Estimated by a model fitted to DFT

{"formula": "Al2O3", "sg": "C2/m", "case": "Sb on interstitial sites, q = +1, θ-phase", "xc": "ML-r2SCAN", "hopping barrier for long-range diffusion [eV]": 0.61}
{"formula": "4H-SiC", "sg": "P63mc", "case": "nearest-neighbor pair of sulfur at a carbon site and a La_C substitution", "xc": "estimated HSE06", "binding energy with pair and constituents neutral [eV]": 1.56}